| crystal | symmetry | system | method | result |
|---|---|---|---|---|
| RaF2 | Fm-3m | (110) surface | ML-r2SCAN | occupied surface-state energy relative to the VBM 0.279 eV |
| CdI2 (cadmium(II) iodide) | P-3m1 | (10-13) surface, from the bulk band edges | ML-r²SCAN+U+rVV10 | E_vac − E_CBM 4.02 eV |
| lithium yttrium plutonium sulfide (Li4YPu3S8) | R-3m | - | ML-r²SCAN shifted to the HSE06 gap | birefringence in the long-wavelength limit 0.258 |
| scandium indium nitride (Sc2InN) | P6_3/mmc | neutral V_In, In-rich | ML-r2SCAN | unrelaxed formation energy E_f 2.48 eV |